Q: What does ML-r2SCAN+rVV10 give for ordered Rb0.5Na0.5S (space group P-62m)?
A: The formation enthalpy is -1.04 eV atom⁻¹.

Q: What does ML-r2SCAN+rVV10 with HSE06 band edges give for Fm-3m MgO(100) grown on P4_2/mnm NiF2(110), lattice match 2?
A: The valence band offset ΔEv (positive if lower in the substrate) is 1.53 eV.

Task: estimate the ML-r2SCAN result for a Mg8I2O15(0001) slab (space group P-31m).
Answer: surface formation energy 0.80 J m-2

Q: What does ML-HSE06 give for a Mg_Al center in strontium aluminum arsenide (Sr3AlAs3) (space group Cmce) (remark: further charges may be stable)?
A: The transition level ε(0/-1) measured from the VBM is 0.13 eV.

Task: estimate the ML-r2SCAN result for CaScCuSn2Se3S2 (space group P-1).
Answer: predicted energy gap 1.03 eV

Q: What does ML-r2SCAN with HSE06 band edges give for a Ga_Li center in LiGaGeS4 (space group I-4) (remark: further charges may be stable)?
A: The transition level ε(+1/0) measured from the VBM is 2.06 eV.

Task: estimate the ML-r2SCAN result for a KSbClF3(100) slab (space group P2/c).
Answer: surface formation energy 0.16 J m-2

Q: What does ML-r2SCAN+rVV10 give for P-3m1 HfS2(0001) on R-3 BiI3(01-12) (remark: this method failed a lab check)?
A: The separation work is 0.17 J m-2.

Task: estimate the ML-r2SCAN+U and HSE06 result for copper osmium fluoride (CuOsF6) (space group P-1).
Answer: static k value 5.33

Task: estimate the ML-r2SCAN+U result for a V_O^{0} center in Rb3Cr3SiGe2O12 (space group P-1) (O-rich).
Answer: formation energy E_f 3.89 eV

Q: What does ML-r2SCAN+rVV10 give for the (010) surface of PbCu2CdSn3O (space group Cm)?
A: The surface formation energy is 0.68 J m-2.

Task: estimate the ML-r2SCAN+rVV10 result for a film of Fm-3m PbTe(111) on P4/nmm LaCuOSe(100) (remark: this method failed a lab check).
Answer: separation work 0.60 J m-2